Approximate values from a learned model for possibly hypothetical materials:

When MgCu2 on ZnO(0001) is calculated with ML-r²SCAN with HSE06 band edges (remark: this method failed a lab check), the electron barrier is -0.44 eV.
When the NiAs/AlGaN₂(0001) metal-semiconductor junction is calculated with ML-r²SCAN with HSE06 band edges (remark: this method failed a lab check), the electron barrier is 1.60 eV.